Learned estimates of DFT results (not first-principles results)

Q: What does ML-r2SCAN+U give for CaNiSi$_{2}$O$_{6}$ [C2/c]?
A: The energy change from FM to the most stable non-FM ordering is -1 meV per magnetic atom.

Q: What does ML-r2SCAN+U give for CoWO3(SeO4) [Pbcm] (T = 300 K)?
A: The C$_{V}$ per unit volume is 2.34 MJ/(m³ K).

Q: What does ML-r2SCAN shifted to the HSE06 gap give for KV$_{2}$Sb$_{3}$SeO$_{10}$ [P31m]?
A: The estimated onset energy in excess of the band gap E$_{g}$ is 0.120 eV.

Task: estimate the ML-DFT-r2SCAN result for the calcium nickel silicide Ca$_{3}$Ni$_{6}$Si$_{2}$ [Im$\bar{3}$m].
Answer: mass density 5.10 g/cm³

Task: estimate the ML-r2SCAN+rVV10 result for SeP$_{2}$ [C2/m].
Answer: 650 nm reflectance 31.1 %

Task: estimate the ML-DFT-r2SCAN result for intermetallic Ce$_{2}$Al$_{2}$In$_{3}$Pd$_{14}$ [P$\bar{1}$].
Answer: shear wave velocity 2.00 km/s

Task: estimate the ML-DFT-r2SCAN result for the zirconium iridium platinum silicide Zr$_{2}$Ir$_{3}$PtSi$_{4}$ [C2/c].
Answer: 13 component of the elastic stiffness tensor in Voigt notation 166 GPa

Task: estimate the ML-DFT-r2SCAN result for intermetallic Sc$_{6}$Ga$_{3}$Fe$_{2}$Bi$_{3}$ [P6$_{3}$mc].
Answer: interband contribution to ε$_{2}$ at 1.5 eV 22.7

Task: estimate the ML-DFT-r2SCAN result for Ti2Al3Ni3 [Pmmm].
Answer: interband contribution to ε$_{2}$ at 5 eV 9.9

Task: estimate the ML-r2SCAN+SOC result for Rb2BiWO4(PO4) [Ibca].
Answer: conduction-band spin-splitting coefficient α 0.0000 eV Å

Q: What does ML-DFT-r2SCAN give for intermetallic Ca$_{2}$RuZn$_{3}$Pd$_{4}$ [P$\bar{3}$m1]?
A: The interband contribution to ε$_{2}$ at 1.25 eV is 34.1.

Q: What does ML-r2SCAN+U+rVV10 give for Si5CrO12 [C2/m]?
A: The phonon free energy at 200 K is 93.3 meV/atom.